Estimates from a network trained on simulations for real and hypothetical materials (not first-principles results).

## film of antiperovskite Ti3InN(111) on orthorhombic KO(111)
ML-r2SCAN+rVV10 results
remark: this method failed a lab check
interface separation energy: 0.65 J/m^2

## Bi2WO6 (P42/mnm), at 300 K
ML-DFT (r2SCAN) results
phonon thermal conductivity of the isotopically pure crystal: 2.05 W/m-K

## Mn2GeF7 (C2/c, #15)
ML-r2SCAN and HSE06 results
high-frequency dielectric constant: 2.27

## W2Pt2Se3S3 (C222, #21)
ML-r2SCAN+rVV10 results
shear modulus of elasticity: 26.4 GPa

## film of bcc Na(100) on orthorhombic CaB2O4(101)
ML-r2SCAN+rVV10 results
remark: this method failed a lab check
interface separation energy: 0.35 J/m^2

## Rh3Zn13Lu2Ba3 (Pn-3, #201)
ML-DFT (r2SCAN) results
formation enthalpy: -0.36 eV atom⁻¹

## MgBaNaKI6(100) surface (Cc, #9), from the bulk band edges
ML-hybrid DFT (HSE06) results
E_vac − E_VBM: 6.79 eV

## film of rhombohedral InF3(10-14) on CdSb-type ZnAs(001)
ML-r2SCAN+rVV10 results
remark: this method failed a lab check
interface separation energy: 1.01 J/m^2

## BiGa5Sr5 (P-4m2, #115)
ML-DFT (PBEsol) results
B_0: 35.9 GPa

## Ir(111) bonded to tungsten carbide-structured MoC(10−11)
ML-r2SCAN+rVV10 results
remark: this method failed a lab check
work of interfacial separation per unit area: 4.60 J/m^2

## VN contact to AlGaN2(000-1)
ML-r2SCAN with HSE06 band edges results
remark: this method failed a lab check
Schottky barrier height for electrons: 2.19 eV

## Im-3m Nb(100) on Fm-3m BaO(100), fit 2
ML-r2SCAN+rVV10 with HSE06 band edges results
remark: this method failed a lab check
Schottky barrier height for electrons: 0.06 eV

## In3BiTe6 (P21/m, #11)
ML-G0W0 with spin-orbit coupling results
predicted band gap: 0.36 eV

## Co3Sc2ZrAs6 (P4/nmm, #129)
ML-DFT (r2SCAN) results
free-carrier plasma frequency: 3.64 eV

## K3Gd2Po3Ir5O24 (R3m, #160)
ML-DFT (r2SCAN) results
predicted band gap: 0.00 eV

## Mg4Te3O (I422, #97)
ML-r2SCAN+rVV10 results
shear modulus of elasticity: 18.8 GPa